Output of a DFT surrogate for materials that may not exist

At the ML-r2SCAN level, Li22VMo7N23 [Cc] shows an estimated VBM–CBM gap of 2.52 eV.